ML estimates for possibly hypothetical materials (not calculations).

According to ML-r2SCAN with hybrid band edges, amorphous Al0.9Ga0.1O1.5 on 4H-SiC (remark: a learned potential made the glass; this method failed a lab check) has a conduction band discontinuity (insulator relative to the semiconductor) of 0.64 eV.
At the ML-r2SCAN with hybrid band edges level, amorphous Tb2O3 on Ge (remark: a learned potential made the glass; this method failed a lab check; 4f levels left out) shows a conduction band discontinuity (insulator relative to the semiconductor) of 2.35 eV.